Estimated by a model fitted to DFT

Within ML-predicted HSE06, Ge replacing a Ce atom beside F at an O site in fluorite CeO2 (remark: shallow levels aren't counted) is found to have a position of the +1/-1 level above the VBM of 2.95 eV.